All results below come from a machine-learned surrogate that estimates what the named method would give; none is a calculation or measurement. Some random noise has been added.

If you need the impurity-modified work of separation for an interface holding 6.9e14 atoms/cm² of Zr between Cu(001) and baddeleyite-type HfO2(-111) (remark: this method failed a lab check: a work of adhesion's change between two substrates), estimated r2SCAN+rVV10 gives 2.3 J/m2.
The estimated r2SCAN+rVV10 prediction for the interfacial work of separation (both surfaces relaxed, impurity retained by the one that binds it more strongly) of a layer of NiAl(110) on a substrate of LaAlO3(10-10) (rhombohedral perovskite structure) with 1.4e15 Al atoms per square centimetre sandwiched between them (remark: this method failed a lab check: a work of adhesion's change between two substrates) is 1.1 J/m2.
Note on Ag(111) on α-MoB-type MoB(110) with 8.9 atoms of Ti per square nanometre where the two meet (remark: not checked against measurements): film-substrate work of separation (including relaxation, with the impurity remaining on the surface where it is more stable) with estimated r2SCAN is 2.2 J/m2.
For the interface between Mo(110) and Ni2Si(100) (Co2Si structure) containing N impurities at 9.0e14 cm⁻² (remark: this method has passed no lab check, and failed one on pairs that react), estimated r2SCAN+rVV10 gives the relaxed separation energy per unit area as 2.6 J/m2.
Property: relaxed work of adhesion; system: the Ag(001)-on-wurtzite-type ZnO(10-10) interface carrying 4.0 atoms of H per square nanometre (remark: not checked against measurements); estimated r2SCAN value: 0.7 J/m².
Within estimated r2SCAN+rVV10, the work of separation (relaxed, with the impurity staying on whichever surface gives the lower energy) for a film of In(101) on rock salt-type HfC(110) with 1.1e15 atoms/cm² of N at the interface (remark: this method has passed no lab check, and failed one on pairs that react) comes to 1.6 J/m2.
Going by estimated r2SCAN+rVV10, the separation energy per unit area (after relaxation, impurity kept on the side that minimizes the energy) for the Ni(001)/TiO2-ended cubic perovskite-type BaTiO3(001) stack with 12.6 atoms of B per square nanometre between the layers (remark: this method failed a lab check: a work of adhesion's change between two substrates) should be 2.8 J/m2.
[estimated r2SCAN+rVV10] The relaxed work of separation (impurity left on the energetically preferred surface) for the Ir(111)/RuO2(101) (rutile structure) interface after the addition of 1.3e15 atoms/cm² of B (remark: this method has passed no lab check, and failed one on pairs that react) is 4.4 J/m2.
Here the relaxed work of adhesion for Pd(001) on O-ended PtCoO2(0001) (delafossite structure) with an amount of S equivalent to 0.64 ML trapped beneath the film (remark: not checked against measurements) is given by estimated r2SCAN as 0.24 J/m2.
Question: For RuAl(110) in contact with Sr-ended orthorhombic perovskite-type SrHfO3(101) across an interface containing 2.3 atoms/nm² of Mn (remark: not checked against measurements), what is the film-substrate work of separation (including relaxation, with the impurity remaining on the surface where it is more stable) in estimated r2SCAN? Answer: 1.50 J/m².
For the Pb(111)/B-ended aluminium diboride-type VB2(0001) junction incorporating H at 2.9 atoms per nm² (remark: not checked against measurements), we find the estimated r2SCAN separation energy per unit area (after relaxation, impurity kept on the side that minimizes the energy) to be 0.8 J/m2.
What does estimated r2SCAN give for the relaxed separation work of the W(110)/WO2(111) (tugarinovite structure) stack with S impurities at 1.0e15 cm⁻² between the layers (remark: not checked against measurements)? 0.5 J/m².
The estimated r2SCAN+rVV10 relaxed interfacial work of separation for Cr(110)/MgO(001) (rock salt structure) with 8.8 atoms/nm² of Zr between film and substrate (remark: this method failed a lab check: a work of adhesion's change between two substrates) is 0.8 J/m2.
